Crystal & Space group & System & Functional & Remark & Result \\
\hline
La$_2$Sn$_5$/β-Ga$_2$O$_3$(001) metal-semiconductor junction & - & - & ML-r2SCAN with HSE06 band edges & this method failed a lab check & electron barrier 0.13 eV \\
AlAs0.1875P0.0625Sb0.75/In0.9375Ga0.0625As on InP(001) & - & - & ML-HSE06 with spin–orbit coupling & this method failed a lab check & electron barrier from the first layer into the second -1.06 eV \\
CrAg$_2$Se$_4$ homobilayer & - & - & ML-r2SCAN+rVV10 & this method failed a lab check & work of separation 0.347 J/m² \\
film of orthorhombic MgTi$_2$O$_5$(001) on monoclinic Cu$_2$GeSe$_3$(010) & - & - & ML-r2SCAN+rVV10 with HSE06 band edges & - & valence offset (film less substrate) -2.92 eV \\
FeMgCl$_6$ & R-3 & (10-14) surface, from the bulk band edges & ML-r2SCAN+U & - & ionization energy 7.93 eV \\
Ni$_2$SrS$_3$ & P4$_1$2$_1$2 & - & ML-r²SCAN & without LO-TO splitting & highest zone-center phonon 403 cm⁻¹ \\
monolayer phosphorene on CoSi2(111) & - & - & ML-r2SCAN+rVV10 & - & unrelaxed work of separation 1.28 J/m² \\
AuCu$_3$ & Pm-3m & vacancy-mediated Cu self-diffusion, path: the easiest & ML-r2SCAN on a learned potential's paths & - & migration barrier 0.70 eV \\